Approximate values from a learned model for known or invented materials (not simulated directly):

- YCu3Pd4O12 (Im-3): ML-r²SCAN+U transport spin polarisation 36 %
- Y13Fe10GeAs12 (P2_1/m): ML-r²SCAN transport spin polarisation 16 %
- Co2EuIrO6 (R-3): ML-r²SCAN transport spin polarisation 100 %
- NiCuB2 (Pmn21): ML-r²SCAN transport spin polarisation 10 %